Output of a DFT surrogate for possibly hypothetical materials (not first-principles results):

ML-r²SCAN run on O₈ScSe₂V (space group P2₁/m) finished: formation energy = -1.96 eV/atom
ML-HSE06+SOC run on AlAsP (12.5% P)/AlAsP (87.5% P) heterojunction on a (001) In₀.₅₆₂₅Al₀.₄₃₇₅P substrate (remark: this method failed a lab check) finished: E_v(first layer) - E_v(second layer) = 0.21 eV
ML-r2SCAN+rVV10 run on Se₄SnSr₃ (space group I4̄3m) finished: α_V/3 at room temperature = 16.4 ×10⁻⁶ K⁻¹
ML-r²SCAN run on Ni3Si on Cd2SeTe(001) finished: interface energy = 1.32 J m⁻²
ML-r²SCAN run on MnPt₃ contact on In₂AsP(001) finished: interface energy = 0.51 J m⁻²
ML-r²SCAN run on AlFe on a ZrO₂ substrate (remark: a learned potential made the glass; this method failed a lab check) finished: effective gate work function φ_m,eff = 3.68 eV
ML-HSE06+SOC run on Al₀.₀₆₂₅Ga₀.₉₃₇₅As₀.₃₁₂₅P₀.₆₈₇₅/GaAsP (31.25% P) heterojunction on a (001) GaP substrate (remark: this method failed a lab check) finished: E_c(second layer) - E_c(first layer) = 0.02 eV
ML-r²SCAN run on Ba15SrZn14Co14 (space group Pmmm) finished: ρ(300 K) = 120 micro-ohm cm
ML-r²SCAN run on As₄Ba₇Cu₂Ga₈Ru₄Y (space group P4/mmm) finished: bulk modulus B_0 = 50.4 GPa
ML-HSE run on B₁₀Cl₈Cu₂H₁₄Sb₄ (space group P1̄) finished: predicted bandgap energy = 2.86 eV
ML-r²SCAN run on BiCuPd₂(116) (space group P4/mmm) finished: E_vac − E_F = 4.33 eV
ML-r2SCAN+rVV10 run on CsRb2ZnH5 (space group I4/mcm), (321) surface finished: γ_surf = 0.34 J m⁻²
ML-r²SCAN run on amorphous Nb71Bi21Ti8 oxide (remark: a learned potential made the glass) finished: low-frequency dielectric constant = 26.5
ML-r2SCAN+rVV10 run on C₂H₄N₈O₂Tl₂ (space group P2₁/c) finished: hole eff. mass = 3.6 m_0
ML-r2SCAN+rVV10 with HSE06 band edges run on AgORb (space group I4/mmm), vacancy on the silver sublattice (V_Ag), defect formation energy minimized over growth conditions (remark: further charges may be stable) finished: energy of defect formation with the Fermi level at the gap centre = 1.27 eV
ML-r²SCAN run on MgN₆Sc₄Zr (space group C2/m), neutral vacancy on the nitrogen sublattice (V_N), under nitrogen-rich conditions finished: E_form = 3.13 eV
ML-r²SCAN run on CoCuLa₈Rh₂(141̄) (space group P2/m) finished: γ_surf = 0.73 J m⁻²
ML-r2SCAN+rVV10 run on GaMg₂NaTe₄(102) (space group I4̄2m) finished: E_vac − E_VBM = 5.50 eV
ML-r2SCAN+rVV10 run on amorphous Ni62La28Sr10 oxide (remark: a learned potential made the glass) finished: formation energy E_f = -2.34 eV/atom
ML-r²SCAN run on ZrB₂ contact on AlN(101̄0) finished: interface energy = 2.98 J m⁻²
ML-RPBE run on Y3Zn7Ag4 (space group C2/m), (112) surface finished: ΔE_H (RPBE) = -0.27 eV
ML-r²SCAN run on Cu4Au5Ga2 (space group C2/m), (20-1) surface finished: E_vac − E_F = 4.72 eV
ML-r2SCAN+rVV10 with HSE06 band edges run on CsCl-type PrCd(110) on a monoclinic Al₂O₃(100) substrate (remark: this method failed a lab check; 4f levels left out) finished: n-type SBH = 1.42 eV
ML-r²SCAN run on Rh9IrZn2 (space group P4/mmm) finished: Drude plasma energy ħΩ_p = 4.67 eV